Surrogate-model predictions

* Pm-3n V3Si(100) on P6_3mc CdSe(11-20): ML-predicted r²SCAN+rVV10 (remark: this method failed a lab check: work of separation) work of separation W_sep 1.93 J m-2
* Fm-3m ScB12(100) on I4_1/a CaWO4(001): ML-predicted r²SCAN+rVV10 (remark: this method failed a lab check: work of separation) work of separation W_sep 1.39 J m-2
* R-3m B(01-12) on Fm-3m HoN(100): ML-predicted r²SCAN+rVV10 work of separation W_sep 3.35 J m-2
* P6_3mc MgTe(10-10) on Pnma Sr3SiO(010): ML-predicted r²SCAN+rVV10 work of separation W_sep 1.16 J m-2
* Pm-3m FeNi3(111) on Fm-3m Au(111): ML-predicted r²SCAN+rVV10 work of separation W_sep 3.16 J m-2
* P-3m1 Ge2Sb2Te5(0001) on P-3m1 Li2CeP2(0001): ML-predicted r²SCAN+rVV10 work of separation W_sep 0.43 J m-2
* Fm-3m PmPo(100) on P2_13 CoSi(100): ML-predicted r²SCAN+rVV10 work of separation W_sep 2.27 J m-2
* Pm-3m ThRh3(110) on Fd-3m MgRh2O4(111): ML-predicted r²SCAN+rVV10 (remark: this method failed a lab check: work of separation) work of separation W_sep 3.5 J m-2
* Fm-3m YSb(100) on P3121 IrGe4(10-11): ML-predicted r²SCAN+rVV10 work of separation W_sep 1.45 J m-2
* Fm-3m Al(100) on R3m KBrO3(11-20): ML-predicted r²SCAN+rVV10 (remark: this method failed a lab check: work of separation) work of separation W_sep 3.69 J m-2
* P6_3/mmc Ru(0001) on P4/nmm LaCuOS(101): ML-predicted r²SCAN+rVV10 (remark: this method failed a lab check: work of separation) work of separation W_sep 1.96 J m-2
* I4/mcm Ta5Ge3(101) on Pnnm Pd2B(101): ML-predicted r²SCAN+rVV10 work of separation W_sep 3.9 J m-2
* Ca(111) bonded to LaScO3(010) (orthorhombic perovskite structure): ML-predicted r²SCAN+rVV10 (remark: this method failed a lab check: a work of adhesion's change between two substrates) work of separation W_sep 1.82 J m-2
* Pm-3m PrHg(110) on Pm-3m TiIr3(111): ML-predicted r²SCAN+rVV10 work of separation W_sep 3.23 J m-2
* Pm-3m TiRe(100) on P4/mmm FePt(101): ML-predicted r²SCAN+rVV10 work of separation W_sep 4.37 J m-2
* I4/mmm In(101) on Fm-3m TiC(100): ML-predicted r²SCAN+rVV10 work of separation W_sep 1.55 J m-2